Estimates for ideal, clean interfaces

Compound; Theory; Remark; Result
lithium phosphide (0001) covered by cubic niobium nitride (100); ML-predicted r2SCAN+rVV10; this method failed a lab check: work of separation; work of interfacial separation 1.04 J m-2
P4/nmm PrOI(001) on I-42d ZnGeAs2(100); ML-predicted r2SCAN+rVV10; -; work of interfacial separation 0.24 J m-2
diyttrium carbide (10-14) covered by dicobalt boride (211); ML-predicted r2SCAN+rVV10; -; work of interfacial separation 3.47 J m-2
copper(110) covered by titanium carbide (100); ML-predicted r2SCAN+rVV10; -; work of interfacial separation 2.22 J m-2
Pnma IrSi(010) on P-3m1 Ta2C(01-11); ML-predicted r2SCAN+rVV10; -; work of interfacial separation 3.81 J m-2
hafnium nitride (100) covered by sodium(111); ML-predicted r2SCAN+rVV10; -; work of interfacial separation 0.64 J m-2
Fm-3m Co(110) on Pm-3m BaSnO3(110); ML-predicted r2SCAN+rVV10; this method failed a lab check: work of separation; work of interfacial separation 2.1 J m-2
tetragonal hafnium oxide (001) covered by thorium(111); ML-predicted r2SCAN+rVV10; this method failed a lab check: work of separation; work of interfacial separation 1.68 J m-2
CaPtO3(010) covered by chromium monoboride (111); ML-predicted r2SCAN+rVV10; this method failed a lab check: work of separation; work of interfacial separation 2.27 J m-2
YNiBi(100) covered by magnesium(0001); ML-predicted r2SCAN+rVV10; this method failed a lab check: work of separation; work of interfacial separation 1.43 J m-2
sodium(110) covered by YPt2(111); ML-predicted r2SCAN+rVV10; -; work of interfacial separation 1.61 J m-2
Pbam Ti9Se2(010) on P-3m1 CaMg2N2(10-11); ML-predicted r2SCAN+rVV10; this method failed a lab check: work of separation; work of interfacial separation 1.65 J m-2
tungsten disilicide (110) covered by iridium(111); ML-predicted r2SCAN+rVV10; -; work of interfacial separation 5.37 J m-2
Pnnm Pd2B(010) on Cmcm NbB(001); ML-predicted r2SCAN+rVV10; -; work of interfacial separation 3.87 J m-2
potassium aurate (011) covered by hexagonal gallium nitride (10-10); ML-predicted r2SCAN+rVV10; -; work of interfacial separation 1.18 J m-2
Pbcn Rh2O3(100) on P21/m HfS3(001); ML-predicted r2SCAN+rVV10; -; work of interfacial separation 1.11 J m-2
antifluorite-type lithium oxide (111) covered by palladium(111); ML-predicted r2SCAN+rVV10; this method failed a lab check: a work of adhesion's change between two substrates; work of separation (WoS) 0.81 J m-2
sodium bismuthate (0001) covered by pentamolybdenum trisilicide (101); ML-predicted r2SCAN+rVV10; this method failed a lab check: work of separation; work of interfacial separation 4.87 J m-2